Estimated by a model fitted to DFT

At the surrogate HSE06 hybrid DFT level, interstitial N next to interstitial Ni in diamond cubic Si (Fd-3m) shows a binding energy (positive if they attract) (N_i(+1) + Ni_i(0) → N_i–Ni_i(+1)) of 0.76 eV.
At the ML-estimated HSE06 hybrid DFT level, Cu on Ga's site next to Sr on Ga's site in zinc-blende GaSb (F-43m) shows a binding energy (positive if they attract) (Cu_Ga(0) + Sr_Ga(-1) → Cu_Ga–Sr_Ga(-1)) of 0.21 eV.